{"formula": "ZnAl2CrF6", "sg": "I4/mmm, No. 139", "xc": "ML-r2SCAN+U", "estimated smallest direct band-gap energy E_g,dir [eV]": 1.64}
{"formula": "trirutile Bi2MgO6", "xc": "ML-r2SCAN meta-GGA", "estimated smallest direct band-gap energy E_g,dir [eV]": 0.09}
{"formula": "RbPuF4", "sg": "Pnma, No. 62", "xc": "ML-r2SCAN+U", "estimated smallest direct band-gap energy E_g,dir [eV]": 1.82}
{"formula": "Cs6Ti4S25", "sg": "C2/c, No. 15", "xc": "ML-r2SCAN+rVV10", "estimated smallest direct band-gap energy E_g,dir [eV]": 1.66}
{"formula": "SrV2O5", "sg": "Cmcm", "xc": "ML-r2SCANh", "estimated smallest direct band-gap energy E_g,dir [eV]": 2.87}
{"formula": "CoAt2", "sg": "I-42d", "xc": "ML-HSE06 hybrid DFT", "estimated smallest direct band-gap energy E_g,dir [eV]": 2.84}
{"formula": "SrSe", "sg": "Fm-3m, No. 225", "xc": "ML-HSE06 hybrid DFT", "estimated smallest direct band-gap energy E_g,dir [eV]": 3.74}
{"formula": "HgB2C8O8", "sg": "P-3m1, No. 164", "xc": "ML-HSE06+D3", "estimated smallest direct band-gap energy E_g,dir [eV]": 4.07}
{"formula": "TePO4", "sg": "Ima2, No. 46", "xc": "ML-GW (G₀W₀@r2SCAN)", "estimated smallest direct band-gap energy E_g,dir [eV]": 4.97}
{"formula": "AgZr2SeO8", "sg": "C2/m, No. 12", "xc": "ML-r2SCAN meta-GGA", "estimated smallest direct band-gap energy E_g,dir [eV]": 0.71}
{"formula": "Al2O2Se", "sg": "Fddd, No. 70", "xc": "ML-HSE06 hybrid DFT", "estimated smallest direct band-gap energy E_g,dir [eV]": 3.59}
{"formula": "HoLiO2", "sg": "P3m1, No. 156", "xc": "ML-HSE06 hybrid DFT", "remark": "4f levels left out", "estimated smallest direct band-gap energy E_g,dir [eV]": 6.33}
{"formula": "KNa2TlCl6", "sg": "R3, No. 146", "xc": "ML-HSE06 hybrid DFT", "estimated smallest direct band-gap energy E_g,dir [eV]": 3.80}
{"formula": "Zr2PtSe6", "sg": "C2/m, No. 12", "xc": "ML-r2SCAN+rVV10", "estimated smallest direct band-gap energy E_g,dir [eV]": 0.47}
{"formula": "Cs2Hg3IrF12", "sg": "R-3m", "xc": "ML-r2SCAN meta-GGA", "estimated smallest direct band-gap energy E_g,dir [eV]": 0.43}
{"formula": "Ag3HfF7", "sg": "Cm", "xc": "ML-GW (G₀W₀@r2SCAN)", "estimated smallest direct band-gap energy E_g,dir [eV]": 4.44}
{"formula": "Mn2NbO3N", "sg": "R3m, No. 160", "xc": "ML-r2SCAN meta-GGA", "estimated smallest direct band-gap energy E_g,dir [eV]": 1.21}
{"formula": "Er2FeCoC12N12", "sg": "P63/mmc, No. 194", "xc": "ML-HSE06 hybrid DFT", "remark": "4f levels left out", "estimated smallest direct band-gap energy E_g,dir [eV]": 3.59}
{"formula": "Ba3Sr2O8", "sg": "P21/m, No. 11", "xc": "ML-DFT (PBEsol)", "estimated smallest direct band-gap energy E_g,dir [eV]": 2.34}
{"formula": "K2Se3S22", "sg": "C2, No. 5", "xc": "ML-r2SCAN+rVV10", "estimated smallest direct band-gap energy E_g,dir [eV]": 2.19}
{"formula": "K3RbZr2Sc4Se9S3", "sg": "Cm, No. 8", "xc": "ML-r2SCAN+rVV10", "estimated smallest direct band-gap energy E_g,dir [eV]": 1.48}
{"formula": "Ge19As4", "sg": "P3m1, No. 156", "xc": "ML-r2SCANh", "estimated smallest direct band-gap energy E_g,dir [eV]": 0.81}
{"formula": "CrSnF6", "sg": "P-1, No. 2", "xc": "ML-r2SCAN+U", "estimated smallest direct band-gap energy E_g,dir [eV]": 1.15}
{"formula": "GaPSe2S2", "sg": "P1, No. 1", "xc": "ML-HSE06+D3", "estimated smallest direct band-gap energy E_g,dir [eV]": 3.07}